# A fitted model's guesses for real and hypothetical materials (not first-principles results)

1. Ru2AlGe (space group Fm-3m, #225): ML-r2SCAN, from the Fermi surface mean plasma frequency 6.72 eV